Q: What does ML-r2SCAN+U give for BiMnO4 (I41/amd)?
A: The shear modulus μ is 37.7 GPa.

Task: estimate the ML-r2SCAN result for a V3Pt/amorphous ZrO2 gate stack (remark: a learned potential made the glass).
Answer: rigid work of separation 3.38 J/m2

Task: estimate the ML-r2SCAN+rVV10 with HSE06 band edges result for P63/mmc PtSn(10-11) on Fm-3m CdO(100) (remark: this method failed a lab check).
Answer: Schottky barrier height for electrons -0.84 eV

Task: estimate the ML-r2SCAN result for K3UO4(OH)2·3H2O (No. 15).
Answer: ε(0) 7.4